Estimated by a model fitted to DFT

- 4H-SiC, extra Cu atom between lattice sites and a single Be atom replacing Si on neighbouring sites: surrogate HSE06 binding energy of the neutral pair 4.07 eV
- Hf0.5Zr0.5O2 in hafnia's polar orthorhombic form, with Hf and Zr in alternate (001) planes, substitutional La on the Zr site immediately neighbouring the Zn-on-Hf substitution: ML-HSE06 binding energy associated with La_Zr(+1) + Zn_Hf(+1) → La_Zr–Zn_Hf(+2) 1.08 eV
- zinc-blende GaAs (F-43m), substitutional B on the Ga sublattice next to a Li_Ga substitution: ML-predicted HSE06 binding energy (positive if they attract) (B_Ga(0) + Li_Ga(-1) → B_Ga–Li_Ga(-1)) 0.14 eV
- wurtzite AlN (P63mc), V_Al-Mn_i complex: estimated HSE06 binding energy (Fermi level at the valence band's top) 2.85 eV
- monoclinic HfO2, first-neighbour pair formed by one Li atom in place of a host Hf atom and F at an interstitial site: surrogate HSE06 stabilization energy of the pair in Li_Hf(-3) + F_i(-1) → Li_Hf–F_i(-4) -0.07 eV
- monoclinic ZrO2 (P21/c), Hf_Zr substitutional defect directly beside interstitial C: ML-estimated HSE06 binding energy, neutral complex from neutral partners 0.06 eV
- c-In2O3, Be_In-Si_In pair: surrogate HSE06 binding energy for all-neutral constituents 2.1 eV
- wurtzite ZnO, N_i interstitial beside Sb replacing a Zn atom: surrogate HSE06 pair binding energy (Sb_Zn(+1) + N_i(0) → Sb_Zn–N_i(+1)) 1.4 eV
- rock-salt MgO, Be substituting for Mg next to Na in place of one Mg atom: ML-HSE06 energy gain upon Be_Mg(+1) + Na_Mg(-1) → Be_Mg–Na_Mg(0) 0.83 eV
- alpha-Al2O3, As on Al's site next to Nb on Al's site: estimated HSE06 binding energy (positive if they attract) (As_Al(0) + Nb_Al(0) → As_Al–Nb_Al(0)) 0.74 eV
- c-BN, nearest-neighbor pair of a H_i interstitial and Ag replacing a B atom: ML-HSE06 energy lowering upon pairing, Ag_B(0) + H_i(+1) → Ag_B–H_i(+1) 1.57 eV
- α-quartz SiO2 (P3221), nearest-neighbor pair of a sodium atom at an interstitial site and interstitial nitrogen: ML-predicted HSE06 binding energy (positive if they attract) (N_i(-1) + Na_i(+1) → N_i–Na_i(0)) 1.76 eV
- cubic diamond (C), Be replacing a C atom next to a Be atom occupying a C site: surrogate HSE06 E_B (neutral) 4.23 eV
- diamond cubic Si (Fd-3m), Cl_i interstitial paired with a Mn interstitial: ML-estimated HSE06 complex binding energy with E_F at the valence band's top 0.13 eV